{"compound": "Y3O4F", "space_group": "Cmcm", "method": "ML-r²SCAN", "Debye temperature of the mean phonon frequency [K]": 590}
{"compound": "Pd2Rh", "space_group": "Cmmm", "method": "ML-r²SCAN", "mean interband ε2 from 800 to 2500 nm": 66.2}
{"compound": "La3Ni4Ga2", "space_group": "C2/m", "method": "ML-r²SCAN", "mean interband ε2 from 800 to 2500 nm": 40.3}
{"compound": "film of Fm-3m lead(110) on Pnma calcium zirconate (010)", "method": "ML-r2SCAN+rVV10 with HSE06 band edges", "remark": "this method failed a lab check", "hole barrier [eV]": 3.84}